Estimated by a model fitted to DFT

Crystal & System & Method & Result \\
\hline
SiC & 0 state of Bi_C bound to a nearest-neighbour C vacancy, 3C & ML-estimated r2SCAN & migration enthalpy 5.86 eV \\
β-Ga2O3 & Fe on Ga's site next to Mo on Ga's site & surrogate HSE06 & binding energy for all-neutral constituents 0.1 eV \\